At the ML-r²SCAN level, Ca₄Pd₃Si (Pmm2) shows a 633 nm reflectance of 52.4 %.
According to ML-r²SCAN, Pd3Ga8Sb (P3m1) has a 633 nm reflectance of 70.3 %.
According to ML-r²SCAN, Sc2Rh3Si (R-3m) has a 633 nm reflectance of 59.7 %.
At the ML-r²SCAN level, PtAu₂O₅ (Pmma) shows a 633 nm reflectance of 32.2 %.
According to ML-r²SCAN, Au₂Al₁₃ (P1̄) has a 633 nm reflectance of 82.5 %.
According to ML-r²SCAN+rVV10, PdTiSe₄ (P2/m) has a 633 nm reflectance of 45.6 %.
According to ML-r²SCAN, MgPd₂Al₅ (Immm) has a 633 nm reflectance of 64.6 %.
According to ML-r²SCAN, Ag2InGa2 (P4/mbm) has a 633 nm reflectance of 82.4 %.
At the ML-r²SCAN level, Sc₂Sb₃Si₄ (P2₁/c) shows a 633 nm reflectance of 55.3 %.
At the ML-r²SCAN level, MoGe₂Zn (P4/mmm) shows a 633 nm reflectance of 51.6 %.
According to ML-r²SCAN+rVV10, Ba8SbPIrN3 (P4/mmm) has a 633 nm reflectance of 30.6 %.
According to ML-r²SCAN, Ca₄NbInCoSi₄ (Pmmn) has a 633 nm reflectance of 45.9 %.
At the ML-r²SCAN level, Ni₂SbAs₃ (Pm) shows a 633 nm reflectance of 58.8 %.
At the ML-r²SCAN level, Nb₃AlTa₂ (P4/mmm) shows a 633 nm reflectance of 61.4 %.
According to ML-r²SCAN, Pd₄GeSi (Pnma) has a 633 nm reflectance of 54.9 %.
At the ML-r²SCAN level, Ca8Ga28PdRh3 (Immm) shows a 633 nm reflectance of 59.2 %.
According to ML-r²SCAN, YCo₃Ni₃Pt₂ (P4/nmm) has a 633 nm reflectance of 62.6 %.
At the ML-r²SCAN level, Mn₆In₄Au₁₁ (Imma) shows a 633 nm reflectance of 66.5 %.
According to ML-r²SCAN, Pb₄Si₂₃ (Pm3̄n) has a 633 nm reflectance of 40.5 %.
According to ML-r²SCAN, Ca₃RhGa₄ (Pma2) has a 633 nm reflectance of 57.5 %.
According to ML-r²SCAN, La2Rh4BiSb3 (P-1) has a 633 nm reflectance of 47.8 %.
At the ML-r²SCAN level, Ca₂Au₄MgGa₃ (P4̄m2) shows a 633 nm reflectance of 71.5 %.
According to ML-r²SCAN+rVV10, BaLa₂Al₂Zn₃Fe₂ (R3̄m) has a 633 nm reflectance of 54.1 %.
According to ML-r²SCAN, SrPdRhGe₂ (I4̄m2) has a 633 nm reflectance of 47.7 %.
According to ML-r²SCAN, Ba₃Pd₉GeB₂ (P3̄m1) has a 633 nm reflectance of 46.8 %.
At the ML-r²SCAN level, ScPd₄ZnGa₂ (P4/mmm) shows a 633 nm reflectance of 43.7 %.
According to ML-r²SCAN, CaZn₃Al (I4mm) has a 633 nm reflectance of 67.4 %.
At the ML-r²SCAN level, Y5Zn2Ga (I4/mcm) shows a 633 nm reflectance of 58.7 %.
At the ML-r²SCAN level, Y₄Mg₃Sr (R3̄m) shows a 633 nm reflectance of 52.8 %.
At the ML-r²SCAN level, La₄Ga₃Nb (Pmm2) shows a 633 nm reflectance of 55.5 %.
According to ML-r²SCAN, SrCa3Sc2Bi6Os4 (P-6m2) has a 633 nm reflectance of 44.2 %.
According to ML-r²SCAN, RhPt3Al (Cmcm) has a 633 nm reflectance of 65.7 %.